| Compound | Space group | Theory | Remark | ω_max(Γ) [1/cm] |
|---|---|---|---|---|
| orthorhombic Sr3MgB4O10 | #58 | ML-r²SCAN+U | without LO-TO splitting | 1474 |